Task: estimate the ML-DFT (r2SCAN) result for tetragonal Al4 Ca2 Ga3 Mg1 [P-4m2].
Answer: Fermi-level density of states 0.224 per eV per atom